Compound; Method; n-type Schottky barrier [eV]
CuAu (101)–baddeleyite-type HfO2 (111) interface; ML-r²SCAN+rVV10 with HSE06 band edges; 2.0
Cu (111)–Sc2O3 (110) interface; ML-r²SCAN+rVV10 with HSE06 band edges; 2.4
Ru(0001) on MgF2(101) (rutile structure); ML-r²SCAN+rVV10 with HSE06 band edges; 3.4
Pd (001)–La2O3 (0001) interface; ML-r²SCAN+rVV10 with HSE06 band edges; 2.8
W(110) on LaGaO3(010) (orthorhombic perovskite structure); ML-r²SCAN+rVV10 with HSE06 band edges; 2.1
Rh (111)–tetragonal zirconia-type ZrO2 (001) interface; ML-r²SCAN+rVV10 with HSE06 band edges; 1.8
Sb (0001)–Si-terminated La2SiO5 (010) interface; ML-r²SCAN+rVV10 with HSE06 band edges; 2.8
Au(111) on Li3PO4(110) (lithiophosphate structure); ML-r²SCAN+rVV10 with HSE06 band edges; 5.4
Al3Sc (111)–baddeleyite-type ZrO2 (001) interface; ML-r²SCAN+rVV10 with HSE06 band edges; 0.9
Ni (111)–MgO (001) interface; ML-r²SCAN+rVV10 with HSE06 band edges; 3.5
Ta (110)–corundum-type Ga2O3 (0001) interface; ML-r²SCAN+rVV10 with HSE06 band edges; 0.6
Ag (001)–Ca-terminated CaSnO3 (010) interface; ML-r²SCAN+rVV10 with HSE06 band edges; 0.9
Pb (111)–LaOCl (001) interface; ML-r²SCAN+rVV10 with HSE06 band edges; 1.5
Al3Sc (111)–Ti-terminated PbTiO3 (100) interface; ML-r²SCAN+rVV10 with HSE06 band edges; 0.4
Al3Sc (111)–BeO (11−20) interface; ML-r²SCAN+rVV10 with HSE06 band edges; 4.6
Ce (001)–MgTiO3 (10−14) interface; ML-r²SCAN+rVV10 with HSE06 band edges; 0.7
TiN(001) on Li2O(110) (antifluorite structure); ML-r²SCAN+rVV10 with HSE06 band edges; 2.6
Pt3Sn (111)–polar orthorhombic hafnia-type ZrO2 (100) interface; ML-r²SCAN+rVV10 with HSE06 band edges; 1.8
In(101) on LaInO3(100) (orthorhombic perovskite structure); ML-r²SCAN+rVV10 with HSE06 band edges; 1.2
Tl (0001)–LiCl (001) interface; ML-r²SCAN+rVV10 with HSE06 band edges; 3.3
La (111)–B2O3 (01−11) interface; ML-r²SCAN+rVV10 with HSE06 band edges; 2.4
Tl (0001)–CaWO4 (001) interface; ML-r²SCAN+rVV10 with HSE06 band edges; 0.8
Bi (0001)–YAlO3 (001) interface; ML-r²SCAN+rVV10 with HSE06 band edges; 3.8
Nb (110)–Li2SiO3 (100) interface; ML-r²SCAN+rVV10 with HSE06 band edges; 2.1